Rough figures, taken from calculations and perturbed at random

At the approximate HSE06 hybrid DFT level, hafnium-site tantalum paired with hafnium-site lutetium in monoclinic hafnium oxide shows a binding energy (positive if they attract) (between neutral defects) of 4.83 eV.
According to approximate HSE06 hybrid DFT, Al on Ga's site next to Fe on Ga's site in beta-Ga2O3 (space group C2/m) has a binding energy (positive if they attract) (Fermi level at the conduction band's bottom) of 0.26 eV.
At the approximate HSE06 hybrid DFT level, hydrogen in an interstitial position paired with hafnium-site titanium in hafnon (hafnium silicate) shows a binding energy (positive if they attract) (Ti_Hf(-2) + H_i(-1) → Ti_Hf–H_i(-3)) of -0.47 eV.
According to approximate HSE06 hybrid DFT, Mg on In's site next to W on In's site in bixbyite In2O3 (space group Ia-3) has a binding energy (positive if they attract) (Fermi level at the conduction band's bottom) of 1.41 eV.
According to approximate HSE06 hybrid DFT, a zinc-site vacancy paired with an oxygen-site vacancy in IGZO (space group P2/m, #10) (an ordered alloy) (remark: the host may rearrange around v_Zn(+1); a lower state of v_Zn(+1) may be missing) has a binding energy (positive if they attract) (Fermi level at the valence band's top) of -0.71 eV.
At the approximate HSE06 hybrid DFT level, P on Si's site next to a vacancy of O in ZrSiO4 (space group I41/amd) shows a binding energy (positive if they attract) (P_Si(+1) + v_O(-1) → P_Si–v_O(0)) of 0.62 eV.
According to approximate HSE06 hybrid DFT, fluorine in an interstitial position paired with a germanium-site vacancy in zinc-blende SiGe (an ordered alloy) (remark: v_Ge–F_i can rearrange into a lower defect; v_Ge(0) can rearrange into a lower defect; F_i can rearrange into a lower defect) has a binding energy (positive if they attract) (v_Ge(0) + F_i(-1) → v_Ge–F_i(-1)) of 2.68 eV.
At the approximate HSE06 hybrid DFT level, C on N's site next to Li on Ga's site in wurtzite GaN (space group P63mc) (remark: C_N–Li_Ga can rearrange into a lower defect) shows a binding energy (positive if they attract) (C_N(+1) + Li_Ga(0) → C_N–Li_Ga(+1)) of 3.01 eV.
According to approximate HSE06 hybrid DFT, zirconium-site silicon paired with zirconium-site scandium in monoclinic zirconia (space group P2_1/c, #14) (remark: the host may rearrange around Sc_Zr–Si_Zr(+2); the host may rearrange around Sc_Zr(+1)) has a binding energy (positive if they attract) (Sc_Zr(+1) + Si_Zr(+1) → Sc_Zr–Si_Zr(+2)) of 0.26 eV.
According to approximate HSE06 hybrid DFT, hydrogen in an interstitial position paired with nitrogen-site oxygen in 2H-aluminum nitride has a binding energy (positive if they attract) (Fermi level at the conduction band's bottom) of 0.14 eV.
At the approximate HSE06 hybrid DFT level, Al on Y's site next to Ca on Y's site in cubic Y2O3 (space group Ia-3) shows a binding energy (positive if they attract) (Fermi level at mid-gap) of -0.15 eV.
At the approximate HSE06 hybrid DFT level, an arsenic-site vacancy paired with indium-site tin in CuAu-I ordered InGaAs2 (an ordered alloy) shows a binding energy (positive if they attract) (between neutral defects) of 0.48 eV.
At the approximate HSE06 hybrid DFT level, an antimony-site vacancy paired with gallium-site beryllium in cubic gallium antimonide (remark: the host may rearrange around Be_Ga–v_Sb(-2); v_Sb(-1) can rearrange into a lower defect; v_Sb can rearrange into a lower defect) shows a binding energy (positive if they attract) (Fermi level at the conduction band's bottom) of 0 eV.
According to approximate HSE06 hybrid DFT, an oxygen-site vacancy paired with a hafnium-site vacancy in HZO (space group Pc, #7) (an ordered alloy) (remark: v_Hf can rearrange into a lower defect) has a binding energy (positive if they attract) (v_Hf(-4) + v_O(+1) → v_Hf–v_O(-3)) of 1.7 eV.
At the approximate HSE06 hybrid DFT level, an oxygen-site vacancy paired with oxygen-site nitrogen in theta-alumina shows a binding energy (positive if they attract) (N_O(-1) + v_O(+2) → N_O–v_O(+1)) of 1.17 eV.
At the approximate HSE06 hybrid DFT level, tin at a substitutional site paired with indium at a substitutional site in alpha-germanium shows a binding energy (positive if they attract) (Fermi level at mid-gap) of -0.76 eV.